These calculated values have been blurred a little, so none is exact

Crystal  Space group  Case  Method  Result
monoclinic HfO₂  -  Mg_Hf–Y_Hf pair  approximate HSE06  binding energy for Mg_Hf²⁻ + Y_Hf⁻ → (Mg_Hf–Y_Hf)³⁻ (positive if bound) -0.48 eV
ordered ferroelectric Hf₀.₅Zr₀.₅O₂  Pc  migration of the Cu interstitial, q = +2, unpaired electrons: 1  approximate r²SCAN  barrier to migration in the [1 0 0] direction 2.02 eV
Si  -  Ga_Si–Se_Si pair  approximate HSE06  binding energy for Ga_Si⁻ + Se_Si²⁺ → (Ga_Si–Se_Si)⁺ (positive if bound) 1.49 eV
monoclinic ZrO₂  P2₁/c  Al_Zr–v_O pair  approximate HSE06  binding energy for Al_Zr⁻ + v_O²⁺ → (Al_Zr–v_O)⁺ (positive if bound) 1.22 eV